ML-r2SCAN meta-GGA gives Ti$_{5}$Si$_{3}$/Ga$_{2}$AsP(110) an interfacial energy γ of 0.58 J/m2.
ML-r2SCAN+rVV10 with HSE06 band edges gives a β-Mo$_{2}$N(101) contact on cubic KCl(100) (remark: this method failed a lab check) an n-type SBH of 1.25 eV.